Task: estimate the ML-r²SCAN+D3 result for arsenic-antimony-tellurium-selenium glass (16 at.% As, 14 at.% Sb, 13 at.% Te and 57 at.% Se) (remark: a learned potential made the glass).
Answer: formation energy 0.0 eV/atom

Task: estimate the ML-r2SCAN result for a pair of Al_Zn and Zn_Al antisite defects in Zn4Al6O12Te [I-43m, no. 217] (charge: 0).
Answer: energy to exchange two nearby atoms 1.5 eV

Task: estimate the ML-r2SCAN result for intermetallic NpCr3Au16 [I4/m, no. 87].
Answer: shear modulus 26 GPa

Q: What does ML-r²SCAN+rVV10 give for a (310) slab of potassium lutetium copper sulfide (KLu2CuS4) [Cmcm, no. 63]?
A: The ionization energy is 4.4 eV.